Surrogate-model predictions for real and hypothetical materials (not first-principles results).

Q: What does ML-r2SCAN give for rhombohedral Zn₃CuNi₂Ge₃ (#146)?
A: The reflectance (550 nm) is 60.2 %.

Task: estimate the ML-r2SCAN result for orthorhombic Ru₆₃Sn (#42).
Answer: reflectance (550 nm) 72.5 %

Task: estimate the ML-r2SCAN result for orthorhombic SrHfNbAl₃B₃ (#38).
Answer: reflectance (550 nm) 50.6 %

Q: What does ML-r2SCAN give for orthorhombic NbCr₃GaIr₇ (#39)?
A: The reflectance (550 nm) is 60.0 %.